{"compound": "Mo₃InSe₆", "space_group": "Amm2", "system": "(102) face", "method": "ML-DFT (PBEsol)", "surface energy [J/m²]": 0.42}
{"compound": "strontium chlorate", "space_group": "Fdd2", "system": "(010) face", "method": "ML-DFT (r2SCAN)", "surface energy [J/m²]": 0.26}
{"compound": "AuPAs", "space_group": "R3m", "system": "(11-20) surface", "method": "ML-DFT (r2SCAN)", "surface energy [J/m²]": 0.40}
{"compound": "K2Li12Te7", "space_group": "I4mm", "system": "(111) surface", "method": "ML-r²SCAN+rVV10", "surface energy [J/m²]": 0.40}
{"compound": "ZnCu", "space_group": "P2₁3", "system": "(201) face", "method": "ML-DFT (r2SCAN)", "surface energy [J/m²]": 1.38}
{"compound": "La₂P₃GaSi₄", "space_group": "P4̄m2", "system": "(102) face", "method": "ML-DFT (r2SCAN)", "surface energy [J/m²]": 0.62}
{"compound": "SnCoZr", "space_group": "F4̄3m", "system": "(331) face", "method": "ML-DFT (r2SCAN)", "surface energy [J/m²]": 1.70}
{"compound": "LiCsN₂H₄S₂O₆", "space_group": "P1̄", "system": "(011) face", "method": "ML-DFT (r2SCAN)", "surface energy [J/m²]": 0.16}
{"compound": "GaGe₃B₈Mo₂₀", "space_group": "I4/mcm", "system": "(112) face", "method": "ML-DFT (r2SCAN)", "surface energy [J/m²]": 2.69}
{"compound": "Zr₁₀Mg₂Th₂C₇N₇", "space_group": "P3m1", "system": "(011̄2) face", "method": "ML-DFT (r2SCAN)", "surface energy [J/m²]": 1.43}
{"compound": "ScMoO5", "space_group": "P21/c", "system": "(100) surface", "method": "ML-DFT (r2SCAN)", "surface energy [J/m²]": 0.42}
{"compound": "calcium metasilicate", "space_group": "P6₃/mmc", "system": "(112̄2) face", "method": "ML-DFT (r2SCAN)", "surface energy [J/m²]": 0.78}